A machine-learned model estimated all of the following values to approximate the stated functional; they are not calculations or measurements. Some random noise has been added.

Surrogate r2SCAN meta-GGA puts the segregation energy (best interface site versus semiconductor bulk, negative values favour pile-up) for a substitutional Sb atom located at the Ge(001)/a-Ga$_2$O$_3$ boundary (remark: an idealized interface; a learned potential made the glass) at about -0.5 eV.
Our surrogate r2SCAN meta-GGA estimate of the segregation energy (energy change on moving the dopant from inside the semiconductor to its most stable interface site) for an interstitial Zn atom at the junction of Sc$_5$Sn$_3$ (relaxed from COD 8104090) and Si(001) (remark: an idealized interface) is about -2.1 eV.
The work of separation (relaxed, with the impurity staying on whichever surface gives the lower energy) obtained with surrogate r2SCAN+rVV10 for the Cr(110)/Na$_2$O(111) interface with O at 1.9 atoms per nm² (remark: this method failed a lab check: a work of adhesion's change between two substrates) is 0.33 J/m².
What does surrogate HSE06 hybrid DFT give for the binding energy Eb for neutral pair from neutral constituents (> 0 is attractive) of a nearest-neighbor W(Ge)–S(Si) pair in zinc blende SiGe (an ordered alloy)? 1.77 eV.
Based on surrogate r2SCAN+rVV10, the separation energy per unit area (after relaxation, impurity kept on the side that minimizes the energy) for the interface between Nb(110) and polar orthorhombic hafnia-type HfO$_2$(210) containing F at 11.4 atoms per nm² (remark: this method failed a lab check: a work of adhesion's change between two substrates) is estimated at 1.0 J/m².
